Predictions of a model fitted to DFT for real and hypothetical materials (not simulated directly)

When Si<sub>0.35</sub>S<sub>0.34</sub>Se<sub>0.21</sub>Ge<sub>0.1</sub> glass is calculated with ML-r²SCAN+D3 (remark: a learned potential made the glass), the formation energy is -0.34 eV/atom.
When amorphous Si65Al19Y16 oxynitride with 20% N is calculated with ML-r2SCAN (remark: a learned potential made the glass), the formation energy is -2.67 eV/atom.
We ran ML-r2SCAN on Y<sub>0.52</sub>Mg<sub>0.48</sub>O<sub>x</sub> glass (remark: a learned potential made the glass) and found that its formation energy is -3.19 eV/atom.
We ran ML-r2SCAN on amorphous La47Mg45Ga8 oxide (remark: a learned potential made the glass) and found that its formation energy is -3.07 eV/atom.